a-Si0.25As0.34P0.2S0.21 | ML-r²SCAN+rVV10 (remark: a learned potential made the glass) | Young's modulus 30 GPa
a-Ga0.4Zr0.39Ti0.21O1.8 | ML-r²SCAN+rVV10 (remark: a learned potential made the glass) | Young's modulus 124 GPa
amorphous In61Ta28Sn11 oxide | ML-r²SCAN+rVV10 (remark: a learned potential made the glass) | Young's modulus 107 GPa
a-Si0.53Bi0.47O1.765 | ML-r²SCAN+rVV10 (remark: a learned potential made the glass) | Young's modulus 56 GPa
amorphous Sb47As11Se42 | ML-r²SCAN+rVV10 (remark: a learned potential made the glass) | Young's modulus 23 GPa
Co0.67Al0.18Y0.15 amorphous alloy | ML-r²SCAN (remark: a learned potential made the glass; the modulus is about 15% above a fully relaxed glass's) | Young's modulus 108 GPa
a-Si0.35Hf0.35B0.3O1.85 | ML-r²SCAN+rVV10 (remark: a learned potential made the glass) | Young's modulus 71 GPa
amorphous W62Ti17Al21 | ML-r²SCAN (remark: a learned potential made the glass; the modulus is about 15% above a fully relaxed glass's) | Young's modulus 184 GPa
amorphous Zr54N33Al13 oxide | ML-r²SCAN+rVV10 (remark: a learned potential made the glass) | Young's modulus 109 GPa
a-In0.39Lu0.13Ge0.12S0.36 | ML-r²SCAN+rVV10 (remark: a learned potential made the glass) | Young's modulus 48 GPa
a-Al0.11Te0.57S0.32 | ML-r²SCAN+rVV10 (remark: a learned potential made the glass) | Young's modulus 21 GPa
amorphous Hf67Ta26La7 oxide | ML-r²SCAN+rVV10 (remark: a learned potential made the glass) | Young's modulus 129 GPa
a-In0.61Ta0.39O1.89 | ML-r²SCAN+rVV10 (remark: a learned potential made the glass) | Young's modulus 102 GPa
amorphous Si90Bi10 oxide | ML-r²SCAN+rVV10 (remark: a learned potential made the glass) | Young's modulus 61 GPa
a-In0.55Hf0.45O1.725 | ML-r²SCAN+rVV10 (remark: a learned potential made the glass) | Young's modulus 122 GPa
a-Ti0.16Sb0.1Se0.74 | ML-r²SCAN+rVV10 (remark: a learned potential made the glass) | Young's modulus 22 GPa
a-Hf0.37Ti0.25B0.23Zr0.15O1.885 | ML-r²SCAN+rVV10 (remark: a learned potential made the glass) | Young's modulus 119 GPa
a-Sn0.66Si0.26Hf0.05Zn0.03O1.97 | ML-r²SCAN+rVV10 (remark: a learned potential made the glass) | Young's modulus 103 GPa
a-Ga0.08Ge0.64Te0.2Se0.08 | ML-r²SCAN+rVV10 (remark: a learned potential made the glass) | Young's modulus 53 GPa
a-Si–B (45 at.% Si and 55 at.% B, 1.752 g/cc) | ML-r²SCAN+rVV10 (remark: a learned potential made the glass) | Young's modulus 91 GPa
a-W0.42Mo0.05Si0.04B0.49 | ML-r²SCAN (remark: a learned potential made the glass; the modulus is about 15% above a fully relaxed glass's) | Young's modulus 289 GPa
a-Ca0.57Si0.43O1.43 | ML-r²SCAN+rVV10 (remark: a learned potential made the glass) | Young's modulus 73 GPa
a-B-N-H-Si (32 at.% N, 11 at.% H and 3 at.% Si, balance B, 2.294 g/cc) | ML-r²SCAN+rVV10 (remark: a learned potential made the glass) | Young's modulus 227 GPa
a-SiYOxNy (Si:Y = 92:8, O:N = 90:10) | ML-r²SCAN+rVV10 (remark: a learned potential made the glass) | Young's modulus 82 GPa